Q: What does ML-r²SCAN give for rubidium acetylide in Pbca, orthorhombic?
A: The elastic stiffness constant C11 is 31 GPa.

Q: What does ML-r²SCAN give for CdNi2Hf2 in P4/mbm, tetragonal?
A: The elastic stiffness constant C11 is 220 GPa.

Task: estimate the ML-r²SCAN result for Fe7V4Si5Ge in P3m1, trigonal.
Answer: elastic stiffness constant C11 383 GPa

Task: estimate the ML-r²SCAN result for Cs2CdFeC6N6 in Fm-3m, cubic.
Answer: elastic stiffness constant C11 95 GPa

Task: estimate the ML-r²SCAN result for calcium thorium phosphate in C2/c, monoclinic.
Answer: elastic stiffness constant C11 173 GPa

Q: What does ML-r²SCAN give for Sr2Sb4Pd4Rh in R-3m, rhombohedral?
A: The elastic stiffness constant C11 is 117 GPa.

Task: estimate the ML-r²SCAN result for RhCaH3 in Pm-3m, cubic.
Answer: elastic stiffness constant C11 187 GPa

Task: estimate the ML-r²SCAN result for Bi2SnSr in P4/mmm, tetragonal.
Answer: elastic stiffness constant C11 59 GPa